These calculated values have been blurred a little, so none is exact

At the approximate DFT-r2SCAN level, Ag migration by the interstitial mechanism in LaAlO3 (R-3c) (rhombohedral, charge +1) shows a migration barrier (in all three dimensions) of 0.69 eV.
At the approximate DFT-HSE06 level, Al_Hf-Liᵢ in monoclinic HfO₂ (P2₁/c) shows a binding energy (positive if they attract) (between neutral defects) of 5.81 eV.
According to approximate DFT-HSE06, Al_Si-Mg_Si in alpha-quartz SiO₂ (remark: the host may rearrange around Al_Si–Mg_Si(0)) has a transition level above valence band (0/-1) of 2.84 eV.
At the approximate DFT-HSE06 level, Al on B's site next to C on B's site in h-BN (P63/mmc) (remark: some electrons of Al_B–C_B(-2) may be the host's own; the host may rearrange around Al_B–C_B(-2); some electrons of Al_B(-2) may be the host's own) shows a binding energy (positive if they attract) (Al_B(-2) + C_B(0) → Al_B–C_B(-2)) of 0.3 eV.
According to approximate DFT-HSE06, B_Ga-B_Ga in wurtzite GaN (P6₃mc) has a binding energy (positive if they attract) (between neutral defects) of -0.41 eV.
At the approximate DFT-HSE06 level, N_O-Hᵢ in sinoite (Si₂N₂O) shows a binding energy (positive if they attract) (N_O(-1) + H_i(-1) → N_O–H_i(-2)) of -0.68 eV.
At the approximate DFT-HSE06 level, Ta_Hf-Oᵢ in monoclinic ZrHfO₄ (Pc) (alloy in an ordered configuration) shows a binding energy (positive if they attract) (Ta_Hf(+1) + O_i(0) → Ta_Hf–O_i(+1)) of 0.03 eV.
At the approximate DFT-HSE06 level, Cl_C-Mg_Si in 4H-SiC shows a binding energy (positive if they attract) (between neutral defects) of 5.75 eV.
At the approximate DFT-HSE06 level, C_Al-Ga_Al in α-Al₂O₃ (remark: C_Al–Ga_Al(-1) has rearranged away from the named sites; C_Al–Ga_Al(-4) has rearranged away from the named sites; the host may rearrange around C_Al–Ga_Al(-4); C_Al–Ga_Al(-4) may not be converged) shows a transition level below conduction band (-1/-4) of 1.97 eV.
According to approximate DFT-HSE06, Na_Mg-Vac_Mg in rock-salt MgO has a binding energy (positive if they attract) (between neutral defects) of 0.36 eV.
At the approximate DFT-r2SCAN level, Niᵢ migration in cubic C (Fd3̄m) (diamond-cubic, charge state 0) shows a migration barrier (in all three dimensions) of 0.48 eV.
At the approximate DFT-HSE06 level, a Vac_Si center in diamond cubic Si (Fd3̄m) (remark: the host may rearrange around v_Si(-2)) shows a transition level above valence band (-1/-2) of 0.95 eV.
At the approximate DFT-HSE06 level, S_O-Vac_Zn in wurtzite ZnO (P6₃mc) (remark: S_O–v_Zn can rearrange into a lower defect) shows a transition level above valence band (0/-2) of 1.91 eV.
At the approximate DFT-HSE06 level, F_O-Si_Y in cubic Y₂O₃ (Ia3̄) shows a binding energy (positive if they attract) (between neutral defects) of 2.18 eV.
According to approximate DFT-HSE06, a Fe_Ti center in tetragonal TiSrO₃ (I4/mcm) (remark: sensitive to the host's soft mode; the perfect host can distort, which the reference lacks) has a transition level below conduction band (+1/-1) of 2.42 eV.
According to approximate DFT-HSE06, Auᵢ migration in cubic Sc₂O₃ (Ia3̄) (bixbyite, charge state +1) has a migration barrier (in all three dimensions) of 1.49 eV.
At the approximate DFT-HSE06 level, C_O-Hf_Zr in monoclinic ZrO₂ shows a transition level above valence band (+3/+1) of 2.85 eV.
At the approximate DFT-HSE06 level, C_N-Si_Al in 2H-AlN (remark: C_N(+5) may not be converged) shows a binding energy (positive if they attract) (Fermi level at the valence band's top) of -1.06 eV.
At the approximate DFT-r2SCAN level, Cr migration by the vacancy mechanism in W (Im-3m) (bcc, on W's site, paired with a vacancy of W) (remark: The final single points moved r2SCAN's barrier by +0.25 eV, so it depends on the k-points, or on which electronic state a run finds) shows a migration barrier (in all three dimensions) of 1.85 eV.
According to approximate DFT-HSE06, B_Ga-Hᵢ in zinc-blende GaAs (F4̄3m) has a binding energy (positive if they attract) (B_Ga(0) + H_i(-1) → B_Ga–H_i(-1)) of 1.18 eV.
According to approximate DFT-HSE06, Hᵢ-Oᵢ in diamond-cubic Ge (Fd3̄m) has a binding energy (positive if they attract) (H_i(+1) + O_i(0) → H_i–O_i(+1)) of 1.05 eV.
At the approximate DFT-r2SCAN level, Hᵢ migration in tetragonal SnO (P4/nmm) (tetragonal, charge state +1) shows a migration barrier (within the (0 0 1) plane) of 0.73 eV.
At the approximate DFT-HSE06 level, Oᵢ migration in hexagonal WSe₂ (P6₃/mmc) (bulk 2H, charge state 0) shows a migration barrier (within the (0 0 1) plane) of 2.01 eV.
According to approximate DFT-HSE06, Zr_Ga-Vac_Ga in beta-Ga₂O₃ (remark: the host may rearrange around Zr_Ga–v_Ga(+1); Zr_Ga–v_Ga can rearrange into a lower defect) has a transition level above valence band (+1/0) of 1.61 eV.